crystal; symmetry; functional; remark; result
BaPdZnSn2; I-4m2; ML-r²SCAN; -; interband ε2 at 1 eV 13.2
tetragonal Ag1 Ce1 Si3; I4mm; ML-r²SCAN; -; 66 component of the elastic stiffness tensor in Voigt notation 44.3 GPa
MgSr2IrO5; Immm; ML-r²SCAN; probably metallic, and in good metals electrons carry most of the heat; κ_min 1.24 W/(m K)
tetragonal Ba1 Ga2 Mg6; P4/mmm; ML-r²SCAN; -; 13 component of the elastic stiffness tensor in Voigt notation 31 GPa
cubic Al1 Nb3 Ti4; Im-3m; ML-r²SCAN; -; abs. cross section per particle volume (small sphere in water, 700–1350 nm) 3.79 μm²/μm³
triclinic Al1 S2; P-1; ML-r²SCAN+rVV10 and r²SCAN; -; conduction-band polaron mass 0.77 m_0
trigonal Ag1 Co1 H6 K2; P-3m1; ML-r²SCAN; -; electron DOS effective mass 2.27 m_0
Fe9Si2MoO18; C2/c; ML-r²SCAN+U and HSE06; -; reflectivity below the band gap 0.152